Approximate values: calculated results with some random noise added.

If approximate HSE06 is used for the (N_O + Mg_Hf) complex in HfZrO4 (HZO) (Pc, monoclinic, an ordered alloy) (remark: the host may rearrange around Mg_Hf–N_O(0)), the resulting metastable charge-state transition level (+1/0) referenced to the VBM is 2.61 eV.
Approximate r2SCAN | the (V_O + Y_La) complex in A-lanthanum oxide | metastable charge-state transition level (0/-1) referenced to the VBM | about 4.07 eV
Method: approximate HSE06; property: metastable charge-state transition level (+3/+2) referenced to the VBM; structure: Lu on Hf's site next to S on O's site in monoclinic HfO2 (P21/c) (remark: a level of Lu_Hf–S_O may be missing); value: about 2.1 eV.
Going by approximate r2SCAN, the metastable charge-state transition level (-1/-2) referenced to the VBM for Ca on Zr's site next to Y on Zr's site in monoclinic ZrO2 (P21/c) (remark: the host may rearrange around Ca_Zr–Y_Zr(-1)) should be 1.34 eV.
Here the metastable charge-state transition level (+1/0) referenced to the VBM for the (H_i + Si_Al) complex in θ-alumina is given by approximate HSE06 as 2.31 eV.
Evaluating the metastable charge-state transition level (+4/+3) referenced to the VBM for S on O's site next to interstitial O in monoclinic HfO2 (P21/c) (remark: S_O–O_i(+4) has rearranged away from the named sites) with approximate HSE06 gives about 2.33 eV.
Entry for the (H_i + La_Zr) complex in HfZrO4 (HZO) (Pc, monoclinic, an ordered alloy): approximate r2SCAN metastable charge-state transition level (0/-1) referenced to the VBM = 4.5 eV.
For the (Sr_Hf + Sn_Hf) complex in monoclinic hafnium oxide (remark: some electrons of Sn_Hf–Sr_Hf(-4) may be the host's own), the metastable charge-state transition level (-3/-4) referenced to the VBM at the approximate r2SCAN level of theory is about 3.43 eV.
In the approximate HSE06 description of S on O's site next to Sn on Hf's site in monoclinic HfO2 (P21/c) (remark: S_O–Sn_Hf(+8) has rearranged away from the named sites; the host may rearrange around S_O–Sn_Hf(+8); S_O–Sn_Hf(+8) may not be converged; a level of S_O–Sn_Hf may be missing), the metastable charge-state transition level (+8/+7) referenced to the VBM is about 2.68 eV.
Approximate HSE06 puts the metastable charge-state transition level (+1/0) referenced to the VBM for the (V_N + B_Si) complex in sinoite (disilicon dinitride oxide) (remark: B_Si–v_N can rearrange into a lower defect) at about 0.94 eV.
Estimated metastable charge-state transition level (+6/+5) referenced to the VBM for a C_O center in bixbyite indium oxide (remark: C_O(+6) may not be converged) (approximate PBE0): about 2.44 eV.
[approximate HSE06] The metastable charge-state transition level (+2/+1) referenced to the VBM for Sn on Ga's site next to interstitial H in zinc-blende GaAs (F-43m) is 1.05 eV.
